Output of a DFT surrogate for possibly hypothetical materials (not simulated directly)

When CaCu<sub>9</sub>Zn<sub>2</sub> (No. 99) is calculated with ML-r2SCAN meta-GGA, the bare plasma frequency ω<sub>pl</sub> is 5.9 eV.

We ran ML-r2SCAN meta-GGA on Mg<sub>2</sub>ScGa<sub>2</sub>Fe (No. 157) and found that its bare plasma frequency ω<sub>pl</sub> is 2.8 eV.

We ran ML-r2SCAN+rVV10, from the Fermi surface on Zr2P3 (P21/m) and found that its average plasma frequency is 2.7 eV.

When Ba<sub>6</sub>Li<sub>2</sub>Zn (No. 12) is calculated with ML-r2SCAN+rVV10, the bare plasma frequency ω<sub>pl</sub> is 1.7 eV.

When V<sub>2</sub>RuNi<sub>3</sub> (No. 25) is calculated with ML-r2SCAN meta-GGA, the bare plasma frequency ω<sub>pl</sub> is 3.7 eV.

We ran ML-r2SCAN meta-GGA on La<sub>3</sub>Nb<sub>2</sub>S<sub>5</sub> (No. 8) and found that its bare plasma frequency ω<sub>pl</sub> is 1.5 eV.

We ran ML-r2SCAN meta-GGA on Pt<sub>3</sub>WC<sub>3</sub> (No. 63) and found that its bare plasma frequency ω<sub>pl</sub> is 4.2 eV.

We ran ML-r2SCAN meta-GGA on DySi2IrPt (No. 129) and found that its bare plasma frequency ω<sub>pl</sub> is 4.3 eV.

We ran ML-r2SCAN meta-GGA on Nb5Ge2P2Pt2Au2 (I4/m) and found that its bare plasma frequency ω<sub>pl</sub> is 2.6 eV.

We ran ML-r2SCAN meta-GGA on Mn<sub>2</sub>RuSn (No. 190) and found that its bare plasma frequency ω<sub>pl</sub> is 2.7 eV.

When Nb<sub>6</sub>Al<sub>38</sub>Pb<sub>3</sub>W (No. 5) is calculated with ML-r2SCAN meta-GGA, the bare plasma frequency ω<sub>pl</sub> is 2.5 eV.

When Ag<sub>3</sub>Sn<sub>2</sub>Sb (No. 71) is calculated with ML-r2SCAN meta-GGA, the bare plasma frequency ω<sub>pl</sub> is 7.2 eV.

When Sr5PdAg2 (Pbam) is calculated with ML-r2SCAN meta-GGA, the bare plasma frequency ω<sub>pl</sub> is 2.5 eV.

We ran ML-r2SCAN+rVV10 on Sn<sub>2</sub>Bi<sub>2</sub>Pd<sub>2</sub>F<sub>9</sub> (No. 12) and found that its bare plasma frequency ω<sub>pl</sub> is 2.0 eV.

We ran ML-r2SCAN meta-GGA on MnFe<sub>2</sub>CoBe<sub>8</sub> (No. 115) and found that its bare plasma frequency ω<sub>pl</sub> is 3.7 eV.

When Hf<sub>12</sub>Al<sub>3</sub>In<sub>2</sub>SN<sub>6</sub> (No. 26) is calculated with ML-r2SCAN meta-GGA, the bare plasma frequency ω<sub>pl</sub> is 2.8 eV.